Estimated by a model fitted to DFT

orthorhombic PbZrO₃ (001) on top of tetragonal AgAlS₂ (101) | surrogate r2SCAN+rVV10 | W_sep: 1.48 J m⁻²
hexagonal Ti (101̄1) on top of tetragonal Ti₃Ge (101) | surrogate r2SCAN+rVV10 | W_sep: 3.97 J m⁻²
hexagonal CdSe (0001)A on top of trigonal Mg₄Nb₂O₉ (0001) | surrogate r2SCAN+rVV10 | W_sep: 0.63 J m⁻²
CuZn(110) on ZrO2(110) (polar orthorhombic hafnia structure) | surrogate r2SCAN+rVV10 (remark: this method failed a lab check: a work of adhesion's change between two substrates) | W_sep: 1.27 J m⁻²
P6/mmm TaB2(10-11) on Cmcm ScGe2(010) | surrogate r2SCAN+rVV10 | W_sep: 2.27 J m⁻²
Fm-3m Co(100) on Fm-3m Al(111) | surrogate r2SCAN+rVV10 | W_sep: 4.28 J m⁻²
tetragonal Hf₂Ge (101) on top of orthorhombic ZrTe₅ (010) | surrogate r2SCAN+rVV10 | W_sep: 1.15 J m⁻²
film of Ir (111) on X1 oxyorthosilicate-type La₂SiO₅ (1̄01) | surrogate r2SCAN+rVV10 (remark: this method failed a lab check: a work of adhesion's change between two substrates) | W_sep: 1.27 J m⁻²
hexagonal Ni₃N (0001) on top of hexagonal Sm (0001) | surrogate r2SCAN+rVV10 | W_sep: 3.91 J m⁻²
tetragonal Zr₃Te (110) on top of cubic KF (100) | surrogate r2SCAN+rVV10 (remark: this method failed a lab check: work of separation) | W_sep: 0.61 J m⁻²
NiAl(110) on ZnTiO3(10−14) (ilmenite structure) | surrogate r2SCAN+rVV10 (remark: this method failed a lab check: a work of adhesion's change between two substrates) | W_sep: 1.71 J m⁻²
P63/mmc Hf(0001) on P42/mnm GeO2(110) | surrogate r2SCAN+rVV10 (remark: this method failed a lab check: work of separation) | W_sep: 3.38 J m⁻²
cubic NdMg₂ (111) on top of cubic Ti₃InN (111) | surrogate r2SCAN+rVV10 | W_sep: 2.73 J m⁻²
monoclinic TaSe₃ (001) on top of cubic Ni₃Ge (110) | surrogate r2SCAN+rVV10 | W_sep: 2.5 J m⁻²
cubic ScPt₃ (100) on top of orthorhombic FeAl₃Si₂ (001) | surrogate r2SCAN+rVV10 | W_sep: 4.86 J m⁻²
cubic TbTe (100) on top of orthorhombic Nb₃B₄ (001) | surrogate r2SCAN+rVV10 | W_sep: 2 J m⁻²
hexagonal Mg (101̄1) on top of tetragonal NbAs (103) | surrogate r2SCAN+rVV10 | W_sep: 1.87 J m⁻²
cubic NaCl (100) on top of cubic KF (100) | surrogate r2SCAN+rVV10 | W_sep: 0.39 J m⁻²
Im-3m Nb(111) on Fm-3m Mg2Sn(111) | surrogate r2SCAN+rVV10 (remark: this method failed a lab check: work of separation) | W_sep: 2.86 J m⁻²
tetragonal Cr₅B₃ (001) on top of tetragonal Ir₃Si (001) | surrogate r2SCAN+rVV10 | W_sep: 6.81 J m⁻²
I-4 ZnAl2Te4(100) on P-1 Nb2Se9(001) | surrogate r2SCAN+rVV10 | W_sep: 0.3 J m⁻²
Fm-3m ThN(111) on Fm-3m Cu(110) | surrogate r2SCAN+rVV10 | W_sep: 2.99 J m⁻²
cubic CuS₂ (110) on top of cubic MgAu (100) | surrogate r2SCAN+rVV10 | W_sep: 2.92 J m⁻²
cubic La₂Sn₂O₇ (100) on top of tetragonal SnO (001) | surrogate r2SCAN+rVV10 | W_sep: 0.63 J m⁻²